Approximate values from a learned model (not calculations)

NaGdZn6Ni12O32 (P1); ML-r²SCAN+U; bulk modulus 135 GPa
La2VReSb2O12 (P21/m); ML-DFT (r2SCAN); electronic permittivity 4.1
ZrMnGe(001) surface (Pnma); an ML model of the study of adsorption in HSE06 (starting from r²SCAN's structures); adsorption energy of H by HSE06 -1.1 eV
Ba3Y2Te6 (I4/mmm), iodine-on-tellurium substitution; ML-hybrid DFT (HSE06) (remark: further charges may be stable); transition level above valence band (+1/0) 1.3 eV
C14H10ClNO6 (P-1); ML-r²SCAN+rVV10; shear modulus 6 GPa
YNiGaSn2(131) surface (Cmmm); ML-DFT (r2SCAN); work function 4.1 eV
Zr6SiMo3C7 (Cmcm); ML-DFT (r2SCAN); plasma frequency 2.6 eV
amorphous Hf0.84Ta0.1Ba0.06O1.99; ML-r²SCAN+rVV10 (remark: a learned potential made the glass); formation energy -3.7 eV/atom
CaGaSi3Pt2W (Pmc21); ML-DFT (r2SCAN); plasma frequency 3.2 eV
CaPtC (C2/m); ML-r²SCAN+rVV10; energy of formation -0.6 eV/atom
1L MoS2 on a ZrTe2 electrode; ML-r²SCAN+rVV10 with HSE06 band edges (remark: this method failed a lab check); electron barrier 0.8 eV
Mg3CaO4 (Cmmm), evaluated at temperature T = 300 K; ML-DFT (r2SCAN); isotopically pure lattice thermal conductivity 13 W/(m K)
Nb3C2 (C2/m); ML-DFT (r2SCAN); phonon-limited resistivity at 300 K 43 μΩ cm
Ba4GaAs4(301) surface (P42/nmc); ML-BEEF-vdW, on RPBE's structures; adsorption energy of CH3 by BEEF-vdW 0.8 eV
amorphous Ge22Se59Te19; ML-DFT (r2SCAN) (remark: a learned potential made the glass); static dielectric constant 11
amorphous Te0.8Ba0.11Zr0.09O1.89; ML-r²SCAN+rVV10 (remark: a learned potential made the glass); density 5.4 g/cm³
RbFe4AgH6N2F2 (Pnma); ML-r²SCAN+rVV10; hole mass 3.1 m_e
Ti12Nb3As2PN6 (Amm2); ML-DFT (r2SCAN); shear modulus 119 GPa
Ag2AuAsS4 (Fmm2); ML-DFT (r2SCAN); mean electron mass 0.25 m_e
BaCu2GeS4 (P3121), gallium-on-germanium substitution; ML-r²SCAN with HSE06 band edges (remark: further charges may be stable); transition level above valence band (0/-1) 0.2 eV
1L PdS2 on a Sn(101) electrode; ML-r²SCAN+rVV10 with HSE06 band edges (remark: this method failed a lab check); electron barrier 0.5 eV
P63mc CdS(11-20) on F-43m GaP(110); ML-r²SCAN+rVV10 with HSE06 band edges; valence offset (film less substrate) -1.0 eV
amorphous In0.97Hf0.03O1.515; ML-r²SCAN+rVV10 (remark: a learned potential made the glass); Young's modulus 110 GPa
La3Mn2Se6Cl (P21); ML-hybrid DFT (HSE06); estimated band gap 2.3 eV
CdSe–Al0.75Ga0.25P0.3125Sb0.6875 heterointerface on a (001) CdTe substrate; ML-HSE06 + spin-orbit coupling (remark: this method failed a lab check); hole barrier from the first layer into the second -1.0 eV
cubic Gd2O3(110)/tetragonal WO3(001) interface; ML-r²SCAN+rVV10 with HSE06 band edges (remark: 4f levels left out); valence offset (film less substrate) 1.0 eV
Na12ZrZnCr3O18 (Fmm2); ML-DFT (r2SCAN); bulk modulus 50 GPa
NdTmO3 (Pnma); ML-DFT (r2SCAN); electronic permittivity 4.3
YInO3–CaSnO3 heterointerface on a (001) Ba0.5Pb0.5TiO3 substrate; an ML model of a dielectric-dependent hybrid + spin-orbit coupling (remark: this method failed a lab check); electron barrier from the first layer into the second -1.0 eV
CuBe2GaS4 (I-42m), neutral vacant sulfur site, under sulfur-rich conditions; ML-r²SCAN+rVV10; defect formation energy 3.5 eV
PbSnO3–LaxBi1−xScO3 (x = 0.5) heterointerface on a (001) PbSnO3 substrate; an ML model of a dielectric-dependent hybrid + spin-orbit coupling (remark: this method failed a lab check); hole barrier from the first layer into the second 0.0 eV
monolayer h-BN on Sb(0001); ML-r²SCAN+rVV10 with HSE06 band edges (remark: this method failed a lab check); electron barrier 3.1 eV